Estimated by a model fitted to DFT

SrF₂(111)/NaH(100) | ML-r2SCAN+rVV10 | work of separation 0.4 J/m²
Pt₂B(0001)/Ba₃Nb₂O₈(0001) | ML-r2SCAN+rVV10 (remark: this method failed a lab check: work of separation) | work of separation 0.6 J/m²
Cmmm BiTi8O7(010) on P63/mmc Sc2O2S(0001) | ML-r2SCAN+rVV10 (remark: this method failed a lab check: work of separation) | work of separation 1.2 J/m²
Fddd TiGe2(010) on R-3 MgTiO3(0001) | ML-r2SCAN+rVV10 (remark: this method failed a lab check: work of separation) | work of separation 0.8 J/m²
interface between Ni(111) and LaInO₃(001) (orthorhombic perovskite type) | ML-r2SCAN+rVV10 (remark: this method failed a lab check: a work of adhesion's change between two substrates) | work of separation 1.9 J/m²
Mn₂Au(001)/MgBr₂(0001) | ML-r2SCAN+rVV10 (remark: this method failed a lab check: work of separation) | work of separation 0.3 J/m²
Pd(110)/BiI₃(01-12) | ML-r2SCAN+rVV10 (remark: this method failed a lab check: work of separation) | work of separation 1.9 J/m²
P63/mmc NiAs(10-11) on Fm-3m Li3Sb(111) | ML-r2SCAN+rVV10 (remark: this method failed a lab check: work of separation) | work of separation 1.3 J/m²
Fd-3m MgCu2(110) on Fm-3m Ir(111) | ML-r2SCAN+rVV10 | work of separation 4 J/m²
Mo₃Si(111)/NiSb(0001) | ML-r2SCAN+rVV10 | work of separation 4.8 J/m²
Y₅Ge₃(10-10)/tetragonal MoO₂(100) | ML-r2SCAN+rVV10 | work of separation 3 J/m²
NbIr(100)/YbSi₂(11-21) | ML-r2SCAN+rVV10 | work of separation 4.5 J/m²
interface between Rh(111) and ThO₂(110) (fluorite type) | ML-r2SCAN+rVV10 (remark: this method failed a lab check: a work of adhesion's change between two substrates) | work of separation 1.4 J/m²
MnAs(10-11)/AlInN₂(110) [wurtzite (10-10)] | ML-r2SCAN+rVV10 (remark: this method failed a lab check: work of separation) | work of separation 1.6 J/m²
Ir(110)/Ti₆Ge₅(010) | ML-r2SCAN+rVV10 | work of separation 5.7 J/m²
tetragonal YSi₂(001)/Cr₅B₃(001) | ML-r2SCAN+rVV10 | work of separation 5.9 J/m²